Machine-learning estimates, not calculations

We ran ML-estimated r2SCAN+rVV10 on Fd-3m TiW(100) [bcc (100)] on P63mc GaN(10-10) (remark: this method failed a lab check: work of separation) and found that its ideal work of separation is 2.89 J/m2.